# Surrogate-model predictions for materials that may not exist

Calculations on a-Ga5As20Sb33Se42 with ML-HSE06 (remark: a learned potential made the glass) yield an estimated band gap excluding tail states of 1.65 eV.

Calculations on a-(SiO2)0.726(La2O3)0.191(Sc2O3)0.083 with ML-r²SCAN (remark: a learned potential made the glass) yield an estimated electronic band gap taking tail states into account of 4.52 eV.

Calculations on amorphous S55Ba25Ta20 oxide with ML-r²SCAN (remark: a learned potential made the glass) yield an estimated electronic band gap taking tail states into account of 3.70 eV.

With ML-r2SCAN+D3, we obtain for a-Ga36Al23Te18Se23 (remark: a learned potential made the glass) an estimated band gap excluding tail states of 1.76 eV.

With ML-HSE06, we obtain for a-(SiO2)0.795(Al2O3)0.136(TiO2)0.068 (remark: a learned potential made the glass) an estimated electronic band gap taking tail states into account of 4.77 eV.

With ML-r²SCAN, we obtain for a-AlO0.879N0.414 (remark: a learned potential made the glass) an estimated electronic band gap taking tail states into account of 2.98 eV.

With ML-r²SCAN, we obtain for a-(MgO)0.544(Al2O3)0.183(SiO2)0.272 (remark: a learned potential made the glass) an estimated electronic band gap taking tail states into account of 4.00 eV.

With ML-r²SCAN, we obtain for a-(SiO2)0.712(MgO)0.241(Y2O3)0.047 (remark: a learned potential made the glass) an estimated electronic band gap taking tail states into account of 4.55 eV.

With ML-r2SCAN+D3, we obtain for a-Sb30Te31Se39 (remark: a learned potential made the glass) an estimated band gap excluding tail states of 1.09 eV.

With ML-r²SCAN, we obtain for a-(Al2O3)0.419(SiO2)0.45(Y2O3)0.132 (remark: a learned potential made the glass) an estimated electronic band gap taking tail states into account of 4.45 eV.

Calculations on a-Si6Sb9Se85 with ML-r2SCAN+D3 (remark: a learned potential made the glass) yield an estimated band gap excluding tail states of 1.46 eV.

With ML-HSE06, we obtain for a-(Y2O3)0.316(SrO)0.355(TeO2)0.329 (remark: a learned potential made the glass) an estimated electronic band gap taking tail states into account of 4.07 eV.

With ML-HSE06, we obtain for a-Si0.93Sc0.07O1.381N0.389 (remark: a learned potential made the glass) an estimated electronic band gap taking tail states into account of 4.57 eV.

Calculations on a-Ge56Sb16Se14S14 with ML-HSE06 (remark: a learned potential made the glass) yield an estimated band gap excluding tail states of 1.47 eV.

Calculations on a-(SrO)0.586(SiO2)0.309(Y2O3)0.105 with ML-r²SCAN (remark: a learned potential made the glass) yield an estimated electronic band gap taking tail states into account of 3.89 eV.

Calculations on amorphous Sc33Si29Al27Zr11 oxynitride with 26% N with ML-r²SCAN (remark: a learned potential made the glass) yield an estimated electronic band gap taking tail states into account of 3.07 eV.